Machine-learning estimates, not calculations

| Formula | Space group | System | Functional | Result |
|---|---|---|---|---|
| wurtzite AlN | P63mc | single Re atom replacing Al with C on the N sublattice as its nearest neighbour | estimated HSE06 | defect-pair binding energy for C_N(-1) + Re_Al(+1) → C_N–Re_Al(0) 1.39 eV |
| monoclinic HfO2 | - | Ta_Hf-Cr_i pair | ML-estimated HSE06 | pair binding energy at total charge +4 -0.59 eV |
| monoclinic ZrO2 | - | Sn substituting for Zr beside Si on the Zr site | estimated HSE06 | neutral-state association energy 0.31 eV |
| 4H-SiC | - | Sc on the Si sublattice and the N-on-Si substitution on neighbouring sites | ML-predicted HSE06 | equilibrium binding energy at the conduction band's bottom 0.29 eV |
| diamond cubic Si | Fd-3m | complex of an extra Mn atom between lattice sites and the As_Si substitutional defect at nearest-neighbour separation | ML-estimated HSE06 | binding energy for As_Si(+1) + Mn_i(0) → As_Si–Mn_i(+1) 0.08 eV |
| hexagonal La2O3 | - | interstitial C adjacent to Sn occupying one La site | estimated HSE06 | fixed-charge binding energy (q = -5) 0.26 eV |
| β-Ga2O3 | - | Hf on Ga's site next to interstitial Cr | ML-predicted HSE06 | reaction energy gain for Hf_Ga(+1) + Cr_i(+3) → Hf_Ga–Cr_i(+4) -1.22 eV |
| Hf0.5Zr0.5O2 in hafnia's polar orthorhombic form, with Hf and Zr in alternate (001) planes | - | Ba in place of one Zr atom next to Se at an O site | estimated HSE06 | binding energy in the neutral charge state 2.15 eV |
| wurtzite BeO | - | nearest-neighbour pair of a single Li atom replacing Be and substitutional S on the O site | ML-predicted HSE06 | binding energy of the complex formed via Li_Be(-1) + S_O(0) → Li_Be–S_O(-1) 0.03 eV |
| wurtzite ZnO | - | S on O's site next to Ti on Zn's site | estimated HSE06 | binding energy, neutral complex from neutral partners -0.08 eV |
| wurtzite GaN | - | B atom occupying a Ga site next to a Se_N substitution | ML-predicted HSE06 | binding energy (Fermi level at the valence band's top) 0.79 eV |
| rutile SnO2 | - | oxygen vacancy paired with interstitial nickel | ML-estimated HSE06 | binding energy (positive if they attract) (v_O(0) + Ni_i(0) → v_O–Ni_i(0)) 0.9 eV |